Machine-learning estimates (not first-principles results):

We ran ML-r²SCAN on Ba3 Mg1 Pd2 Rh1 [Cm] and found that its 12 component of the elastic stiffness tensor in Voigt notation is 25 GPa.
When Y3Ag3SnS8 [R-3m] is calculated with ML-r2SCAN+rVV10, the 12 component of the elastic stiffness tensor in Voigt notation is 48 GPa.